Estimates for ideal, clean interfaces

estimated r2SCAN+rVV10 run on perovskite Ti₃AlC (111) on top of MoSi2-type TaNi₂ (110) finished: work of separation W_sep = 4.52 J m⁻²